## AlAu2MgSr [P4/nbm, No. 125]
ML-r2SCAN results
interband ε2 (1.25 eV): 26.7

## PdInP [I4_1md, No. 109]
ML-r2SCAN results
interband ε2 (1.25 eV): 20.5

## Bi2AlSb2S2 [P6/mmm, No. 191]
ML-r2SCAN results
interband ε2 (1.25 eV): 10.6

## PdMgN4As [P4/mmm, No. 123]
ML-r2SCAN results
interband ε2 (1.25 eV): 5.19

## Hg8Sr3Ge4 [I4/mmm, No. 139]
ML-r2SCAN results
interband ε2 (1.25 eV): 23.1

## Rh2NiTe2 [Ibam, No. 72]
ML-r2SCAN results
interband ε2 (1.25 eV): 37.1

## Rh2NiV [R-3m, No. 166]
ML-r2SCAN results
interband ε2 (1.25 eV): 65

## Sr3Zr3Si2Ge4Ru6 [I4mm, No. 107]
ML-r2SCAN results
interband ε2 (1.25 eV): 19.5

## InPt4Mg3 [P4/mmm, No. 123]
ML-r2SCAN results
interband ε2 (1.25 eV): 18.0

## Mg5Rh6Se [Cmmm]
ML-r2SCAN results
interband ε2 (1.25 eV): 24.0

## CaZn5 [P6/mmm]
ML-r2SCAN results
interband ε2 (1.25 eV): 15.6

## CrTe2Pd2S [P-3m1]
ML-r2SCAN+rVV10 results
interband ε2 (1.25 eV): 19.6

## Ga3IrIn2Zr3 [P-62m, No. 189]
ML-r2SCAN results
interband ε2 (1.25 eV): 21.6

## Ag3Cu4Al [I4/mmm]
ML-r2SCAN results
interband ε2 (1.25 eV): 12.0

## RuIr2Si [Pm, No. 6]
ML-r2SCAN results
interband ε2 (1.25 eV): 36.4

## La4ZnSe3 [I4/mmm]
ML-r2SCAN+rVV10 results
interband ε2 (1.25 eV): 17.5

## BaCaIr2As2 [P-3m1]
ML-r2SCAN results
interband ε2 (1.25 eV): 13.7

## ordered Sr0.25Ca0.75Ge0.25Si0.75 [Pmm2, No. 25]
ML-r2SCAN results
interband ε2 (1.25 eV): 7.2

## Ge3TeIr9Pd3S12O4 [P1, No. 1]
ML-r2SCAN results
interband ε2 (1.25 eV): 7.2

## filled skutterudite Co4LaP12
ML-r2SCAN+rVV10 results
interband ε2 (1.25 eV): 6.3

## Ca4Mg2Ti2Ge2As2N [P1]
ML-r2SCAN results
interband ε2 (1.25 eV): 8.5

## InRh3 [I4/mmm, No. 139]
ML-r2SCAN results
interband ε2 (1.25 eV): 57.7

## CdAuHo [F-43m, No. 216]
ML-r2SCAN results
interband ε2 (1.25 eV): 20.3

## Pd12Ga2In4Sc3La3 [P-1, No. 2]
ML-r2SCAN results
interband ε2 (1.25 eV): 25.0